Surrogate-model predictions

{"formula": "thorium monotelluride (100) on AgLaOS(102)", "xc": "ML-r2SCAN+rVV10", "remark": "this method failed a lab check: work of separation", "work of separation [J/m²]": 2.56}